Output of a DFT surrogate for materials that may not exist

| Crystal | Space group | Method | Highest phonon frequency [cm-1] |
|---|---|---|---|
| NaBa3TaO6 | R-3c | ML-r2SCAN | 661 |